ML-r2SCAN+rVV10 gives C8H2O3Au2 (P-3m1) a hole mass of 1.32 m_e.

ML-r2SCAN+rVV10 predicts that CeCl8H2Li (P-1) has a hole mass of 5.7 m_e.

ML-r2SCAN+U gives Ba3Mo2O9Zr (C2) a hole mass of 2.99 m_e.

ML-r2SCAN gives Bi2F10HgOPb2 (Ima2) a hole mass of 7.4 m_e.

ML-r2SCAN predicts that Ba3Ca6MgS10 (Cm) has a hole mass of 1.18 m_e.

ML-r2SCAN+rVV10 predicts that FeO3P (C2/m) has a hole mass of 17.7 m_e.

ML-r2SCAN+rVV10, averaged at 300 K gives As2O8Tl2Zr (P-3) a mean hole mass of 3.6 mₑ.

ML-r2SCAN predicts that K2YGaS4O16 (C2/m) has a hole mass of 9.6 m_e.